Task: estimate the ML-r2SCAN+rVV10 with HSE06 band edges result for the Co(0001)–PbF$_2$(110) interface.
Answer: n-SBH 2.3 eV

Q: What does ML-r2SCAN+rVV10 with HSE06 band edges give for the La(111)–MgGa$_2$O$_4$(001) interface?
A: The n-SBH is 0.5 eV.

Q: What does ML-r2SCAN+rVV10 with HSE06 band edges give for the Sc(0001)–Sr-terminated SrZrO$_3$(010) interface?
A: The n-SBH is 0.6 eV.

Task: estimate the ML-r2SCAN+rVV10 with HSE06 band edges result for the CoAl(110)–rutile-type GeO$_2$(110) interface.
Answer: n-SBH 0.7 eV

Q: What does ML-r2SCAN+rVV10 with HSE06 band edges give for the CuAu(101)–MgF$_2$(100) interface?
A: The n-SBH is 3.0 eV.

Q: What does ML-r2SCAN+rVV10 with HSE06 band edges give for the Ta(110)–Sr$_2$TiO$_4$(001) interface?
A: The n-SBH is -0.3 eV.

Q: What does ML-r2SCAN+rVV10 with HSE06 band edges give for the Au(001)–AlF$_3$(11−20) interface?
A: The n-SBH is 2.0 eV.

Task: estimate the ML-r2SCAN+rVV10 with HSE06 band edges result for the CuZn(110)–BaF$_2$(110) interface.
Answer: n-SBH 3.7 eV

Task: estimate the ML-r2SCAN+rVV10 with HSE06 band edges result for the Ag(001)–BaF$_2$(111) interface.
Answer: n-SBH 3.4 eV

Task: estimate the ML-r2SCAN+rVV10 with HSE06 band edges result for Zn(0001) on TiO2-ended SrTiO3(001) (cubic perovskite structure).
Answer: n-SBH 0.2 eV

Q: What does ML-r2SCAN+rVV10 with HSE06 band edges give for Au(111) on LiNbO3(11−20) (lithium niobate structure)?
A: The n-SBH is 1.3 eV.

Q: What does ML-r2SCAN+rVV10 with HSE06 band edges give for the V(110)–CaTiO$_3$(100) interface?
A: The n-SBH is 0.0 eV.